Estimated by a model fitted to DFT

[ML-predicted r2SCAN+rVV10] AlB2-type YbSi2 (11-21) on a D03 Fe3Si (110) substrate: work of separation = 2.77 J m-2
[ML-predicted r2SCAN+rVV10] cubic Mo3Si (100) on a B2 TiRe (100) substrate: work of separation = 6.01 J m-2
[ML-predicted r2SCAN+rVV10] cubic NiMnSb (110) on a fcc Al (111) substrate: work of separation = 2.11 J m-2
[ML-predicted r2SCAN+rVV10] fcc Cu (111) on a rutile RuO2 (110) substrate: work of separation = 1.96 J m-2
[ML-predicted r2SCAN+rVV10] orthorhombic InS (100) on a chalcopyrite AgAlTe2 (101) substrate: work of separation = 0.22 J m-2
[ML-predicted r2SCAN+rVV10] CsCl-type TmTl (111) on a fluorite-type NiSi2 (111) substrate: work of separation = 2.38 J m-2
[ML-predicted r2SCAN+rVV10] Fm-3m Al(100) on P63/mmc K3As(0001) (remark: this method failed a lab check: work of separation): work of separation = 0.52 J m-2
[ML-predicted r2SCAN+rVV10] C15 PrMg2 (111) on a fcc Au (100) substrate: work of separation = 2.95 J m-2
[ML-predicted r2SCAN+rVV10] tetragonal NiF2 (101) on a rhombohedral La4Ti3O12 (01-12) substrate: work of separation = 1.46 J m-2
[ML-predicted r2SCAN+rVV10] Fm-3m ZrB12(110) on Fd-3m HfMo2(110): work of separation = 6.11 J m-2
[ML-predicted r2SCAN+rVV10] Pm-3m Pd3Sn(111) on P-3m1 Hf2N2S(0001) (remark: this method failed a lab check: work of separation): work of separation = 1.43 J m-2
[ML-predicted r2SCAN+rVV10] fcc Rh (100) on a C15 NdPt2 (110) substrate: work of separation = 3.92 J m-2
[ML-predicted r2SCAN+rVV10] tetragonal V8N (100) on a cuprite Cu2O (110) substrate (remark: this method failed a lab check: work of separation): work of separation = 4.11 J m-2
[ML-predicted r2SCAN+rVV10] orthorhombic HfSi (001) on a cubic Ca (110) substrate: work of separation = 1.67 J m-2
[ML-predicted r2SCAN+rVV10] bcc W (110) on a monoclinic Hf2Te (001) substrate: work of separation = 2.49 J m-2
[ML-predicted r2SCAN+rVV10] hexagonal Be (0001) on a tetragonal Ga2Te5 (100) substrate (remark: this method failed a lab check: work of separation): work of separation = 0.44 J m-2
[ML-predicted r2SCAN+rVV10] antiperovskite Ti3AlN (110) on a cubic NaCl (100) substrate (remark: this method failed a lab check: work of separation): work of separation = 0.96 J m-2
[ML-predicted r2SCAN+rVV10] hexagonal Ti (10-10) on a fcc Al (111) substrate: work of separation = 3.58 J m-2
[ML-predicted r2SCAN+rVV10] hexagonal Si3N4 (10-10) on a double perovskite Ca3WO6 (10-1) substrate: work of separation = 2.57 J m-2
[ML-predicted r2SCAN+rVV10] Pm-3m NdB6(111) on R-3m Ba3V2O8(0001) (remark: this method failed a lab check: work of separation): work of separation = 0.73 J m-2
[ML-predicted r2SCAN+rVV10] fcc Al (110) on a cubic MgAu (111) substrate: work of separation = 2.22 J m-2
[ML-predicted r2SCAN+rVV10] Fm-3m Pt(100) on F-43m InP(111)A (remark: this method failed a lab check: work of separation): work of separation = 3.27 J m-2
[ML-predicted r2SCAN+rVV10] trigonal Ag2F (10-10) on a cubic Sc3InN (110) substrate: work of separation = 3.49 J m-2
[ML-predicted r2SCAN+rVV10] tetragonal TeO2 (110) on a rhombohedral Bi2Te3 (0001) substrate: work of separation = 0.19 J m-2
[ML-predicted r2SCAN+rVV10] R-3m RbHoS2(0001) on Imma Ca3GeO(110): work of separation = 0.37 J m-2
[ML-predicted r2SCAN+rVV10] hexagonal Nb3S4 (10-10) on an α-V3S (100) substrate: work of separation = 2.54 J m-2
[ML-predicted r2SCAN+rVV10] cubic CoSi (110) on an orthorhombic Ni3B (011) substrate: work of separation = 4.13 J m-2
[ML-predicted r2SCAN+rVV10] P4132 Nb3Al2C(110) on F-43m BeTe(110) (remark: this method failed a lab check: work of separation): work of separation = 1.55 J m-2
[ML-predicted r2SCAN+rVV10] orthorhombic Ni3B (010) on a SiO2 (101) [P41212] substrate (remark: this method failed a lab check: work of separation): work of separation = 2.29 J m-2
[ML-predicted r2SCAN+rVV10] cubic CoSi2 (111) on an orthorhombic ScAlN2 (110) [wurtzite (10-10)] substrate (remark: this method failed a lab check: work of separation): work of separation = 1.93 J m-2
[ML-predicted r2SCAN+rVV10] ferroelectric orthorhombic ZrO2 (210) on a cubic RbI (110) substrate: work of separation = 0.62 J m-2
[ML-predicted r2SCAN+rVV10] cubic Tl2PtCl6 (100) on a tetragonal ZnP2 (001) substrate: work of separation = 0.42 J m-2